These calculated values have been blurred a little, so none is exact

| formula | case | functional | remark | transition level below conduction band (+7/+5) [eV] |
|---|---|---|---|---|
| monoclinic hafnium dioxide | C(O)–N(O) center | approximate HSE06 | C_O–N_O(+7) may not be converged; the host may rearrange around C_O–N_O(+5); a level of C_O–N_O may be missing | 6.39 |